Ba₃NiO₉Sb₂ (space group P6₃/mmc) / ML-r²SCAN+U / vibrational Helmholtz free energy at 298 K: 19 meV/atom
K₂Se₂ (space group P6̄2m) / ML-r²SCAN+rVV10 / vibrational Helmholtz free energy at 298 K: -57 meV/atom
CaGeMg (space group P4/nmm) / ML-r2SCAN / vibrational Helmholtz free energy at 298 K: -17 meV/atom
BaZrIrO6 (space group P312) / ML-r2SCAN / vibrational Helmholtz free energy at 298 K: 26 meV/atom
C11H9F2NO2 (space group P-1) / ML-r²SCAN+rVV10 / vibrational Helmholtz free energy at 298 K: 182 meV/atom
In₂O₇Pb₂ (space group Fd3̄m) / ML-r2SCAN / vibrational Helmholtz free energy at 298 K: 20 meV/atom
Ga₅Rh₃Zr₂ (space group Ibam) / ML-r2SCAN / vibrational Helmholtz free energy at 298 K: -24 meV/atom
F₃In (space group R3̄c) / ML-r2SCAN / vibrational Helmholtz free energy at 298 K: 8 meV/atom